Compound & Symmetry & Functional & Bulk modulus [GPa] \\
\hline
Cs2Al6TlN6 & C2/m & ML-DFT (PBEsol) & 62 \\